Estimates, from a fitted model

For each compound: ML-estimated highest phonon frequency [cm^-1]; ML-estimated fusion temperature [kelvin]; ML-estimated thermal conductivity [W/m·K]; ML-estimated Debye temperature [kelvins]
Pmn21 MnAg2GeS4 398 1112 0.63 228
LaAl3(BO3)4 1367 1568 6.6 664
AlN0.81P0.19 735 2419 21.2 812
VBiS2O8 1225 971 1.66 338
P21/c Sc2CoPO6 937 1732 3.52 561
As1.6Sb0.4O3 829 686 1.68 247
La2K0.15Cu0.85O4 613 1989 3.13 391
P-1 Tb2CdTe2S0.8Se1.2O14 1006 1207 1.24 292
cesium hexachlororuthenate(IV) (Cs2RuCl6) 353 750 0.73 133
Nb2Dy2O7 759 2215 2.25 444
Ba3Al2NiS12P2 627 1349 1.15 260
Mo4Tb2Ti3C3 605 2056 17.0 369
FeSnS3 362 1158 2.54 268
GaGeSb0.1P1.9 391 1107 9.8 368
CrCuN2 797 1531 13.8 515
C2/m Fe3Te4 241 1080 3.36 189
BaAgP2 326 1337 1.89 278
NaV(TiO3)2 800 1856 3.54 576
LiIn(CN)2 2012 816 3.26 302
Mg2MnF6 528 1330 4.93 534
HfH11O5F5 2999 414 1.34 310
Zn3Cd4SnF18 544 1100 1.73 317
NiTeP 383 1100 22.1 313
CaGe2(BO4)2 1123 1479 3.71 563